ML-HSE06 predicts that SrGeSi₃O₉ (P6̄c2) has a below-gap reflectance of 0.0590.
ML-r²SCAN+rVV10 predicts that TiGe₂(010) grown on NbPd₃(112) has a contact potential difference Φ(TiGe₂) − Φ(NbPd₃) of -0.35 eV.